# Values estimated by a neural network for known or invented materials (not first-principles results)

Formula & Space group & Case & Theory & Remark & Result \\
\hline
CeCrN6Si2 (110) surface & C2/c & - & ML-r2SCAN & - & adsorption energy of H2O by r2SCAN -1.04 eV \\
LiEuVF$_6$ & C2/c, no. 15 & - & ML-r2SCAN+U & - & predicted band gap 0.00 eV \\
melt-quenched amorphous Si$_{0.78}$Al$_{0.22}$O$_{1.52}$N$_{0.25}$ & - & - & ML-r2SCAN+rVV10 & a learned potential made the glass & Young's modulus 97 GPa \\
Sn$_2$O(CN$_2$) (tin(II) oxide carbodiimide) & Pccn, no. 56 & neutral missing O atom, O-rich limit & ML-r2SCAN+rVV10 & - & formation energy 4.40 eV \\
La$_{14}$Ti$_{12}$O$_{45}$(0001) surface & P$\bar{3}$, no. 147 & - & ML-r2SCAN & - & ionization energy 5.45 eV \\
FeCo$_8$(301) surface & I4/mmm, no. 139 & - & ML-r2SCAN & - & adsorption energy of CO by r2SCAN -1.82 eV \\
CoGa(110) (Pm$\bar{3}$m)/tin diselenide (0001) (P$\bar{3}$m1) junction & - & - & ML-r2SCAN+rVV10 & this method failed a lab check & work of separation 1.27 J/m² \\
Al$_{0.6875}$Ga$_{0.3125}$As$_{0.5625}$P$_{0.4375}$/gallium arsenide heterojunction (substrate: Ge(110)) & - & - & ML-HSE06 + SOC & this method failed a lab check & hole barrier from the first layer into the second -0.55 eV \\
Ti$_5$Os$_2$O$_2$(112) surface & P4/mmm, no. 123 & - & ML-r2SCAN & - & surface energy 2.11 J/m² \\
PbZr$_x$Ti$_{1-x}$O$_3$ (x = 0.75)/strontium stannate heterojunction (substrate: PrScO$_3$(001)) & - & - & an ML model of a dielectric-dependent hybrid + SOC & this method failed a lab check & electron barrier from the first layer into the second -0.36 eV \\
Ca(111) on YOF(0001) (rhombohedral oxyfluoride structure) & - & - & ML-r2SCAN+rVV10 & this method failed a lab check & work of separation 0.48 J/m² \\
Cu & Fm-3m & dilute Y solute & ML-r2SCAN & - & heat of solution from its element 1.07 eV \\
AgHgTeI & P2$_1$2$_1$2$_1$, no. 19 & - & ML-HSE06 & - & predicted band gap 2.00 eV \\
Ti$_7$WAu$_8$P$_{12}$(001) surface & Pm, no. 6 & - & ML-r2SCAN & - & surface energy 0.74 J/m² \\
RbSrBrCl$_2$(310) surface & P4/mbm, no. 127 & - & ML-r2SCAN+rVV10 & - & surface energy 0.31 J/m² \\
palladium diselenide monolayer on an iridium ditelluride electrode & - & - & ML-r2SCAN+rVV10 & - & unrelaxed work of separation 0.33 J/m² \\
Fe$_2$SiNi$_3$Ru$_2$ & Cmmm, no. 65 & - & ML-r2SCAN, from the Fermi surface & - & mean plasma frequency 3.60 eV \\
GaC4O2P2H10Cl2 & P-1 & - & ML-r2SCAN+rVV10 & - & predicted band gap 5.35 eV \\
a-Al$_2$O$_3$ covered by largely disordered TaSc, interfacial oxygen 7 nm⁻² & - & - & ML-r2SCAN & a learned potential made the glass & unrelaxed work of separation 2.95 J/m² \\
CaZrRhPd & F$\bar{4}$3m, no. 216 & pair of Ca_Zr and Zr_Ca antisite defects, charge: 0 & ML-r2SCAN & - & energy to exchange two nearby atoms -0.03 eV \\
Gd2Zr3Nb2Si2N12 & P-1 & - & ML-r2SCAN & - & shear modulus 103 GPa \\
rhodium(111) coating on C40-structured niobium disilicide (0001) & - & - & ML-r2SCAN+rVV10 & this method failed a lab check & work of separation 5.44 J/m² \\
Zr$_5$Si$_3$/AlGaN$_2$(0001) contact & - & - & ML-r2SCAN with HSE06 band edges & this method failed a lab check & electron barrier 0.72 eV \\
K$_2$Ca$_2$Be$_3$Al$_7$Te$_3$ & R32, no. 155 & - & ML-r2SCAN & - & shear modulus 27.5 GPa \\
zinc fluoride (101) (P4$_2$/mnm) with a HoHg(100) (Pm$\bar{3}$m) overlayer & - & - & ML-r2SCAN+rVV10 with HSE06 band edges & this method failed a lab check; 4f levels left out & electron barrier 0.66 eV \\
tin triphosphide/silicon(001) contact & - & - & ML-r2SCAN & - & interface energy 0.55 J/m² \\
Cu$_7$Cd$_6$(110) surface & I$\bar{4}$3m, no. 217 & - & ML-r2SCAN & - & work function 4.24 eV \\
Sr$_x$Pb$_{1-x}$ZrO$_3$ (x = 0.5)/Sr$_x$Ca$_{1-x}$ZrO$_3$ (x = 0.5) heterojunction (substrate: LaScO$_3$(001)) & - & - & an ML model of a dielectric-dependent hybrid + SOC & this method failed a lab check & electron barrier from the first layer into the second 0.44 eV \\
W (wolfram) & Pm$\bar{3}$n, no. 223 & Rh as a dilute alloying solute & ML-r2SCAN & - & heat of solution from its element -0.01 eV \\
Sc$_2$Zn$_3$Ge(011) surface & Pmc2$_1$, no. 26 & - & ML-r2SCAN & - & adsorption energy of COOH by r2SCAN -2.32 eV \\
LiInSe2 & I-42d & Li on In's site, in the growth that favours it most & ML-r2SCAN with HSE06 band edges & further charges may be stable & formation energy with Fermi level in mid gap 1.32 eV \\
ordered Mg$_{0.2}$Zn$_{0.8}$Te & I$\bar{4}$m2, no. 119 & Zn self-interstitial & ML-HSE06 & further charges may be stable & transition level above valence band (+1/0) 1.49 eV \\